{"formula": "amorphous Zr50Ta43Mo7 oxide", "xc": "ML-r²SCAN with HSE06's shift", "remark": "a learned potential made the glass; this method failed a lab check", "estimated band gap energy by the Tauc method [eV]": 4.41}
{"formula": "non-crystalline As29Sb15Se56", "xc": "ML-r²SCAN with HSE06's shift", "remark": "a learned potential made the glass; this method failed a lab check", "estimated band gap energy by the Tauc method [eV]": 1.44}
{"formula": "non-crystalline As41Zr34Se25", "xc": "ML-r²SCAN with HSE06's shift", "remark": "a learned potential made the glass; this method failed a lab check", "estimated band gap energy by the Tauc method [eV]": 1.90}
{"formula": "non-crystalline Ge22Sb4Te54Se20", "xc": "ML-r²SCAN with HSE06's shift", "remark": "a learned potential made the glass; this method failed a lab check", "estimated band gap energy by the Tauc method [eV]": 0.78}